Rough figures, taken from calculations and perturbed at random.

Density functional theory with approximate r²SCAN (VASP, relaxed, force limit: 0.01) puts the change in n-type Schottky barrier height for the Sn-on-Si substitution with 5 Ti and 2 Si neighbours in the film of the a-Ti0.50Si0.50-on-Si contact (site 3, sample 23) at about -0.09 eV.
The short answer is that the approximate r²SCAN lowest energy found at a separation of 4.65 Å relative to the nearest-neighbor pair (charge state -2) for a pair made of a La-on-Hf substitution and an Al-on-Si substitution (La_Hf–Al_Si) in HfO4Si (I4_1/amd) (remark: Al_Si–La_Hf can rearrange into a lower defect) is about -0.07 eV.
For a Σ5(210) grain boundary in Ir with substitutional Cl at the loose site, the segregation energy per defect at the approximate r²SCAN (Ansatz, on a learned potential's structure, mesh ang: 24, spin orbit: True) level of theory is -2.2 eV.
If you need the migration barrier height along [0 0 1] for S hopping between interstitial positions in zircon-type HfO4Si (doubly positive), approximate r²SCAN gives 1.44 eV.
The short answer is that the approximate HSE06 (VASP, unrelaxed, k points: 2) E_seg relative to the bulk for As for Si in the film (site 8, with 6 Ti and 2 Si as neighbours) at a contact of amorphous Ti0.62Si0.38 on Si, sample 1 is about -0.93 eV.
Within approximate HSE06, the complex binding energy (E_F at midgap, positive if bound) for a pair made of interstitial Li and an Ag-on-Zn substitution (Li_i–Ag_Zn) in wurtzite OZn (P6_3mc) comes to 0.66 eV.
Checked the approximate HSE06 maximum saddle-point energy of jumps in which the solute moves for Zr migration by the vacancy mechanism in YOF (R-3m, rhombohedral, on Y's site, paired with a vacancy of Y, charge -2) (remark: In r2SCAN the search met a form with two or more host atoms on other elements' sites, 3.0 eV under the path's top) and got 3.05 eV.
Approximate r²SCAN (VASP, unrelaxed) puts the E_seg relative to the bulk for the Se-doped a-Ti0.50(Si,Ge)0.50 contact on Si0.5Ge0.5 (wide sample 3, dopant on Ge site 6 in layer 1, coordination 3 Ti + 3 Ge + 2 Si) at about -2.0 eV.
We consider the junction between CdTe and HgxZn1−xTe (x = 0.5625) (substrate: CdTe(001)), for which the approximate HSE06 + SOC conduction band offset of Hg0.5625Zn0.4375Te with respect to CdTe is about -0.33 eV.
For As for Si in plane 1 (site 3, with 6 Ti and 2 Si as neighbours) at a contact of amorphous Ti0.50Si0.50 on Si, sample 11, we find the approximate HSE06 + SOC E_seg relative to the bulk to be about -0.89 eV.
The approximate HSE06 data give the complex binding energy (neutral pair from neutral constituents, positive if bound) for a pair made of interstitial H and a B-on-Si substitution (H_i–B_Si) in alpha-quartz O2Si (P3_221) as about 5.66 eV.
Next is Sb in place of N at the interface of AlN on GaN(0001) (2.85×10¹⁴ per cm²), where approximate r²SCAN puts the energy of segregation to the interface from within AlN at -2.06 eV.
What does approximate r²SCAN+rVV10 with HSE06 band edges give for the conduction band offset of YOBr with respect to WSeTe of YOBr/WSeTe bilayer? 1.46 eV.
According to approximate r²SCAN, the trap level E_t − E_v (+/2+) for N vacancy in BN (F-43m) (remark: v_N can rearrange into a lower defect) equals 0.2 eV.
The interface separation energy that approximate r²SCAN+rVV10 assigns to Ag(111) on TiSi(001) (FeB structure) is 2.32 J/m2.
The value we adopt for the approximate HSE06 complex binding energy (Zn_In[0] + Zn_In[0] ⇌ (Zn_In–Zn_In)[0], positive if bound) of Zn on In's site next to Zn on In's site in bixbyite In2O3 (Ia-3) is about 1.43 eV.
With approximate r²SCAN+rVV10 with HSE06 band edges, the valence band offset of GaP with respect to BaCu2O2 for the cubic GaP(110)/tetragonal BaCu2O2(001) heterojunction is -0.31 eV.
Checked the approximate HSE06 migration barrier for 3D diffusion for O hopping between interstitial positions in fluorite-type CaF2 (doubly negative) (remark: In r2SCAN a form with the displaced host atom further from the guest, or the host further rearranged, lies up to 0.1 eV below the lowest compact form) and got 1.63 eV.
